Estimated by a model fitted to DFT

At the ML-HSE06 level, boron at a gallium site paired with niobium at a gallium site in zinc-blende GaAs (F-43m) (remark: shallow levels aren't counted) shows a thermodynamic charge transition level (+1/0) from the valence band of 0.68 eV.
At the estimated HSE06 level, the Cd_Ga-Zr_Ga complex in β-Ga2O3 (remark: shallow levels aren't counted) shows a ε(+1/0) above the valence band maximum of 0.56 eV.